Machine-learning estimates, not calculations

* α-quartz SiO2, vacancy of Si next to interstitial Na: estimated HSE06 energy lowering upon pairing, v_Si(-2) + Na_i(+1) → v_Si–Na_i(-1) 3.93 eV
* β-Ga2O3, Zr at a site normally held by Ga paired with Zr substituting for Ga at nearest-neighbour distance: ML-HSE06 reaction energy gain for Zr_Ga(+1) + Zr_Ga(+1) → Zr_Ga–Zr_Ga(+2) -0.31 eV
* α-Al2O3 (R-3c), nearest-neighbor pair of substitutional Ni on the Al sublattice and a C_Al substitution: ML-HSE06 binding energy (Fermi level at the valence band's top) -0.23 eV
* wurtzite GaN (P63mc), complex of an extra Be atom between lattice sites and an interstitial F atom at nearest-neighbour separation: surrogate HSE06 binding energy (positive if they attract) (Fermi level at mid-gap) 1.62 eV